Surrogate-model predictions for known or invented materials:

ML-r2SCAN+rVV10 with HSE06 band edges gives a MgCN₂ (112̄0)/SrZnO₂ (001) heterostructure a valence band step from SrZnO₂ to MgCN₂ of 0.42 eV.

ML-r²SCAN gives Ni₅P₆TeO₂₄ [R3] a modulus of rigidity (G) of 53 GPa.

ML-r²SCAN gives EuTl3 [P63/mmc] a plasma energy ħω_p of 4.38 eV.

ML-r2SCAN with HSE06's shift gives amorphous (TiO₂)₀.₉₅₈(Y₂O₃)₀.₀₄₂ (remark: a learned potential made the glass; this method failed a lab check) an estimated optical gap E_opt from Tauc extrapolation of 4.04 eV.

ML-HSE06+D3 predicts that Ba₄CuInS₆ (barium copper indium sulfide) [P2₁/c] has an estimated band gap Eg of 2.69 eV.

ML-r²SCAN predicts that a (010) slab of MgIn₃N (magnesium indium nitride) [Cmcm] has a surface energy per unit area of 0.42 J m⁻².

ML-r2SCAN+rVV10 gives Bi₂Te₃ monolayer in contact with Bi (0001) an unrelaxed work of separation W_sep of 0.34 J m⁻².

ML-HSE gives RbNbTe₂ (rubidium niobium telluride) [Cm] an estimated band gap Eg of 0.78 eV.

ML-r2SCAN+U and HSE06 predicts that Sc₂TiPdO₆ (scandium titanium palladium oxide) [R3] has an ε_inf of 5.19.

ML-r²SCAN predicts that the (101̄4) SrLaAlTiO₆ surface [R3] has a surface energy per unit area of 1.41 J m⁻².

ML-r2SCAN on a learned potential's paths gives Hf vacancy hopping in hafnium [P6₃/mmc] (path: the easiest) an Em of 0.79 eV.

ML-r²SCAN gives the (21-31) surface of Ho3InO6 [R-3] (remark: 4f levels left out) an ionization energy of 5.12 eV.

ML-HSE gives the (100) BaSe₂O₆F₂ surface [P2₁/c] (from the bulk band edges) an ionization energy of 9.47 eV.

ML-HSE gives O vacancy in Tm2Mg4O9 [P-3c1] (remark: further charges may be stable; 4f levels left out) an E(+1/0) - E_VBM of 1.17 eV.

ML-r2SCAN with HSE06 band edges gives a Tl contact on α-Ga₂O₃ (0001) (remark: this method failed a lab check) a Schottky barrier to the conduction band of 1.49 eV.

ML-r2SCAN+rVV10 with HSE06 band edges predicts that diamond-type C (111) covered by Pd (111) has a Schottky barrier to the conduction band of 3.90 eV.

ML-r²SCAN predicts that a single arsenic impurity atom in silver [Fm3̄m] has an impurity solution energy relative to its pure element of 0.39 eV.

ML-HSE predicts that NbSeSBr₂ [P1̄] has an estimated band gap Eg of 2.11 eV.

ML-r2SCAN+rVV10 with HSE06 band edges gives CrN (100) covered by TiAl₃ (001) (remark: this method failed a lab check) a Schottky barrier to the conduction band of 0.41 eV.

ML-r²SCAN gives KCuHfF₇ (potassium copper hafnium fluoride) [Cmcm] (remark: without LO-TO splitting) a maximum zone-center phonon frequency (no LO-TO splitting) of 626 cm^-1.

ML-r2SCAN and r2SCAN+rVV10 predicts that Cs2Se3 [Cmc21] has a static dielectric constant κ of 7.3.

ML-r²SCAN gives a (101̄1) slab of Pt-Ca compound Pt₃Ca₂ [R32] an Ead of Cl using r²SCAN of -2.58 eV.

ML-r2SCAN with HSE06's shift gives amorphous (SnO₂)₀.₇₈(TeO₂)₀.₂₂ (remark: a learned potential made the glass; this method failed a lab check) an estimated optical gap E_opt from Tauc extrapolation of 2.63 eV.

ML-r2SCAN+rVV10 gives AgTaMoS₄ (silver tantalum molybdenum sulfide) [Cmcm] (300 K) an isotopically pure lattice thermal conductivity of 5.3 W m-1 K-1.